ML-r²SCAN+rVV10 predicts that the dilute limit of Mo doping in elemental phosphorus (P) (Cmce) has a heat of solution from its element of 0.86 eV.
ML-HSE06 predicts that YbAgS2 (Fm-3m) has an estimated band gap of 0.82 eV.
ML-r²SCAN+U gives MgNiF5 (P21/c) an electron effective mass of 8.6 electron masses.
ML-r²SCAN, quasi-harmonic to first order predicts that Ta2Rh5AgB (I4mm) has a mean linear thermal expansion at 300 K by r2SCAN of 8.0 10⁻⁶/K.
ML-HSE06 predicts that CuAlSiSe4 (I-4) has an estimated band gap of 2.97 eV.
ML-r2SCAN predicts that α-lanthanum scandium borate has a hole mass of 3.17 m_e.
ML-HSE06 predicts that the (10-14) surface of CrO(OH) (R3m) (from the bulk band edges) has an ionization energy of 6.50 eV.
ML-r2SCAN gives CaCo2O4 (P4122) a mean lattice thermal conductivity with one isotope of each element at 300 K by the Boltzmann equation in r2SCAN of 10.9 W/(m K).